## MnIn2SnCl6 [R-3]
ML-r²SCAN+U+rVV10 results
predicted bandgap energy: 2.80 eV